Surrogate-model predictions

According to surrogate r2SCAN+rVV10, NbB2 (10-11) grown on tetragonal MoO2 (100) has an interfacial work of separation of 1.34 J m-2.
At the surrogate r2SCAN+rVV10 level, Pm-3m ZrIr3(111) on Ccce AuSn4(010) shows an interfacial work of separation of 2.63 J m-2.
At the surrogate r2SCAN+rVV10 level, Rb2S3 (010) grown on SrMoO4 (001) shows an interfacial work of separation of 0.49 J m-2.
At the surrogate r2SCAN+rVV10 level, RuTe2 (111) grown on MgAl2C2 (0001) shows an interfacial work of separation of 0.98 J m-2.